Estimated by a model fitted to DFT

At the ML-HSE06 level, the Cl$_{O}$–Ge$_{Al}$ center in corundum (alumina) (remark: shallow levels aren't counted) shows a trap depth E$_{c}$ − E$_{t}$ (-2/-1) of 0.77 eV.
At the ML-HSE06 level, Nb on Zn's site next to interstitial H in wurtzite ZnO in P63mc (remark: shallow levels aren't counted) shows a trap depth E$_{c}$ − E$_{t}$ (+2/+3) of 1.01 eV.
At the ML-predicted HSE06 level, the Na$_{i}$–Si$_{i}$ center in silicon (remark: shallow levels aren't counted) shows a trap depth E$_{c}$ − E$_{t}$ (-1/0) of 0.21 eV.
According to ML-HSE06, the B$_{Si}$–Cr$_{i}$ center in β-silicon nitride in P6$_{3}$/m (remark: shallow levels aren't counted) has a trap depth E$_{c}$ − E$_{t}$ (-1/0) of 1.44 eV.
According to ML-predicted HSE06, the B$_{Ge}$–Y$_{Ge}$ center in alpha-quartz germanium dioxide (remark: shallow levels aren't counted) has a trap depth E$_{c}$ − E$_{t}$ (0/+1) of 4.17 eV.
According to estimated HSE06, the Ge$_{Sr}$–Vac$_{O}$ center in antiferrodistortive strontium titanate (remark: shallow levels aren't counted) has a trap depth E$_{c}$ − E$_{t}$ (0/+2) of 0.16 eV.
At the ML-predicted HSE06 level, the complex formed by a beryllium atom occupying a zinc lattice site and vanadium at an interstitial site in zinc telluride (remark: shallow levels aren't counted) shows a trap depth E$_{c}$ − E$_{t}$ (-1/0) of 0.04 eV.
At the ML-estimated HSE06 level, the C$_{Si}$–Ni$_{i}$ center in zinc-blende silicon carbide (remark: shallow levels aren't counted) shows a trap depth E$_{c}$ − E$_{t}$ (+1/+2) of 2.19 eV.
According to ML-HSE06, the Li$_{La}$–C$_{i}$ center in hexagonal lanthanum oxide in P$\bar{3}$m1 (remark: shallow levels aren't counted) has a trap depth E$_{c}$ − E$_{t}$ (-2/0) of 1.75 eV.
According to surrogate HSE06, the P$_{Ge}$–Te$_{Ge}$ center in germanium (remark: shallow levels aren't counted) has a trap depth E$_{c}$ − E$_{t}$ (+1/+2) of 0.6 eV.
At the estimated HSE06 level, Ge on In's site next to interstitial O in InGaZnO4 in P2/m (an ordered alloy) (remark: shallow levels aren't counted) shows a trap depth E$_{c}$ − E$_{t}$ (+1/+2) of 2.77 eV.
At the ML-predicted HSE06 level, the Be$_{i}$–H$_{i}$ center in gallium nitride (remark: shallow levels aren't counted) shows a trap depth E$_{c}$ − E$_{t}$ (+1/+3) of 1.76 eV.